Machine-learning estimates, not calculations

| Formula | Theory | Remark | Work of separation (WoS) [J m⁻²] |
|---|---|---|---|
| film of C40 TaGe<sub>2</sub> (10-10) on tetragonal SnO<sub>2</sub> (110) | surrogate r2SCAN+rVV10 | this method failed a lab check: work of separation | 2.33 |
| P3121 GeO2(10-10) on Cmc21 Ge2ON2(100) | surrogate r2SCAN+rVV10 | - | 4.04 |
| film of tetragonal Si<sub>3</sub>Ge (110) [diamond structure (100)] on orthorhombic FeP<sub>2</sub> (101) | surrogate r2SCAN+rVV10 | - | 2.74 |
| I4/mmm Y2BiO2(103) on Pm-3m CoGa(110) | surrogate r2SCAN+rVV10 | - | 1.46 |